a-Si0.7Ti0.3O1.43N0.38 | ML-r²SCAN (remark: a learned potential made the glass) | formation energy -2.5 eV/atom
amorphous 75SiO2-19La2O3-6TiO2 (mol%) | ML-r²SCAN (remark: a learned potential made the glass) | formation energy -3.2 eV/atom
a-Ge28Se45Te27 | ML-r2SCAN+D3 (remark: a learned potential made the glass) | formation energy -0.1 eV/atom
amorphous 49.5Y2O3-30.6Sc2O3-19.8SiO2 (mol%) | ML-r²SCAN (remark: a learned potential made the glass) | formation energy -3.5 eV/atom